Machine-learning estimates, not calculations

When a hexagonal strontium(10-11)/rhombohedral PdCoO2(01-12) stack is calculated with surrogate r2SCAN+rVV10, the work of separation (WoS) is 2.3 J/m².
We ran surrogate r2SCAN+rVV10 on a monoclinic Ba2Bi2O5(100)/monoclinic Ga4GeO8(20-1) stack and found that its work of separation (WoS) is 1.2 J/m².
We ran surrogate r2SCAN+rVV10 on a tetragonal tin dioxide (110)/orthorhombic indium oxyfluoride (011) stack and found that its work of separation (WoS) is 1.7 J/m².
When a hexagonal Y5Ge3(10-10)/face-centered cubic aluminum(111) stack is calculated with surrogate r2SCAN+rVV10, the work of separation (WoS) is 2.2 J/m².
We ran surrogate r2SCAN+rVV10 on a hexagonal tungsten carbide (11-20)/tetragonal Zr3GeO8(101) stack (remark: this method failed a lab check: work of separation) and found that its work of separation (WoS) is 2.4 J/m².
When a zinc(0001) coating on V-ended SrVO3(001) (cubic perovskite structure) is calculated with surrogate r2SCAN+rVV10 (remark: this method has passed no lab check, and failed one on pairs that react), the interfacial cleavage energy is 0.8 J/m².
We ran surrogate r2SCAN+rVV10 on a B2 YbIn(111)/rhombohedral CaMgC2O6(10-14) stack (remark: this method failed a lab check: work of separation) and found that its work of separation (WoS) is 0.7 J/m².
When a tetragonal Ta2Ni(211)/MAX-phase Ti2GaN(0001) stack is calculated with surrogate r2SCAN+rVV10, the work of separation (WoS) is 5 J/m².
We ran surrogate r2SCAN+rVV10 on a rutile-type iridium oxide (101)/B2 YbIn(111) stack and found that its work of separation (WoS) is 3.4 J/m².
When a hexagonal Ta4AlC3(0001)/hexagonal scandium oxysulfide (0001) stack is calculated with surrogate r2SCAN+rVV10 (remark: this method failed a lab check: work of separation), the work of separation (WoS) is 1.6 J/m².
When P63/mmc NiSb(10-11) on R-3m CuAlO2(01-12) is calculated with surrogate r2SCAN+rVV10 (remark: this method failed a lab check: work of separation), the work of separation (WoS) is 1.2 J/m².
When an orthorhombic V3B4(110)/tetragonal dizirconium silicide (101) stack is calculated with surrogate r2SCAN+rVV10, the work of separation (WoS) is 3.7 J/m².